Approximate values: calculated results with some random noise added.

System: the Re–Cl complex (ReW–ClS) in 2H-tungsten disulphide (P63/mmc, hexagonal) (remark: at or just beyond a band edge in HSE06); functional: approximate HSE06; trap depth Ec − Et (+1/+2): about 1.18 eV.
The value we adopt for the approximate HSE06 trap depth Ec − Et (+1/+2) of Sc on Ce's site in ceria (CeO2) (Fm-3m) (remark: the host may rearrange around Sc_Ce(+1); the host may rearrange around Sc_Ce(+2)) is 2.7 eV.
The approximate HSE06 prediction for the trap depth Ec − Et (−2/−1) of the vacancy–vacancy complex (VO–VAl) in theta-aluminum oxide is about 1.3 eV.
At the approximate HSE06 level, the trap depth Ec − Et (−2/−1) for Zn on Ga's site next to Zn on Ga's site in zinc-blende GaAs (F-43m) is 0.9 eV.
Within approximate HSE06, the trap depth Ec − Et (+2/+3) for a W-for-In substitution (WIn) in IGZO (P2/m, monoclinic, long-range-ordered alloy) (remark: W_In(+3) may not be converged) comes to about 1.33 eV.
What does approximate HSE06 give for the trap depth Ec − Et (−1/0) of the Na–Li complex (NaMg–LiMg) in B1 magnesia? 6.2 eV.
Going by approximate HSE06, the trap depth Ec − Et (+2/+4) for the vacancy–vacancy complex (VO–VO) in o-hafnia (Pca21, orthorhombic) should be about 2.51 eV.
